Machine-learning estimates, not calculations

Calculations on tetragonal TaO2(100)/cubic Ca3BiN(110) with ML-r2SCAN+rVV10 (remark: this method failed a lab check: work of separation) yield a work of separation of 1.06 J/m2.
With ML-r2SCAN+rVV10, we obtain for tetragonal NbP(101)/zircon-type HfSiO4(100) (remark: this method failed a lab check: work of separation) a work of separation of 1.42 J/m2.